All results below come from a machine-learned surrogate that estimates what the named method would give; none is a calculation or measurement. Some random noise has been added.

Result for Au on SiGe(110) with S occupying one Si site at the interface (remark: an idealized interface), surrogate DFT (r2SCAN) level, energy of segregation (dopant at the optimal interface site minus dopant in the semiconductor): -2.2 eV.
Next is an interstitial Al atom at the boundary between Ge(110) and a film of ScGa3 (remark: an idealized interface), where surrogate DFT (r2SCAN) puts the dopant segregation energy at about -2.46 eV.
[surrogate DFT (r2SCAN)] The segregation energy (minimum dopant energy over interface sites minus its energy within the semiconductor) for an interface between Ca (fcc) and Si(110) containing one Zr atom in an interstitial position (remark: an idealized interface) is about -0.72 eV.
Surrogate DFT (r2SCAN) | N on a host lattice site where La0.8Si0.2O1.6 meets Si(001) (remark: an idealized interface; a learned potential made the glass) | interfacial segregation energy (energy at the preferred interface site, taking the semiconductor interior as zero) | -1.41 eV
Surrogate DFT (r2SCAN) minimum segregation energy (interface minus semiconductor interior, at the most favourable site) for interstitial W at the YGe/Si(111) interface (remark: an idealized interface): -1.7 eV.
For Mg at a site normally held by Si at the plane of contact between Ta3Au and Si(110) (remark: an idealized interface), the solute segregation energy (energy with the dopant at its preferred interface site less that with it in the semiconductor) at the surrogate DFT (r2SCAN) level of theory is -3.21 eV.
Note on CoSi (FeSi type) on Ge(001) with substitutional Se on the Ge site at the interface (remark: an idealized interface): interfacial segregation energy (energy at the preferred interface site, taking the semiconductor interior as zero) with surrogate DFT (r2SCAN) is -1.9 eV.
Result for S on a host lattice site at the Ge(001) face beneath a layer of ZrGe2 (C49) (remark: an idealized interface), surrogate DFT (r2SCAN) level, segregation energy (minimum dopant energy over interface sites minus its energy within the semiconductor): -2.7 eV.
With the surrogate DFT (r2SCAN) functional, the dopant segregation energy (positive if the dopant prefers the semiconductor interior to every interface site) for an extra Ta atom between lattice sites placed at the Zr (hcp)-on-Si(111) interface (remark: an idealized interface) works out to -2.3 eV.
Result for the C_Si substitutional defect where AuZn meets Si(110) (remark: an idealized interface), surrogate DFT (r2SCAN) level, interface segregation energy: about -0.9 eV.
For substitutional P on the Ge site at an interface site in the Er5Si3/Ge(111) stack (remark: an idealized interface), surrogate DFT (r2SCAN) gives the segregation energy (negative when the best interface site is more stable than a site inside the semiconductor) as -2.6 eV.
Surrogate DFT (r2SCAN) best-site segregation energy (interface minus semiconductor interior) for a single F interstitial located at the Si(111)/Pt2Ge boundary (remark: an idealized interface): -0.7 eV.
The surrogate DFT (r2SCAN) minimum segregation energy (interface minus semiconductor interior, at the most favourable site) for an extra Cu atom between lattice sites at an interface site in the NiGe (MnP type)/Ge(001) stack (remark: an idealized interface) is -1.8 eV.
For substitutional P located at the Ge(110)/TaC boundary (remark: an idealized interface), surrogate DFT (r2SCAN) gives the interfacial dopant segregation energy as -1.03 eV.
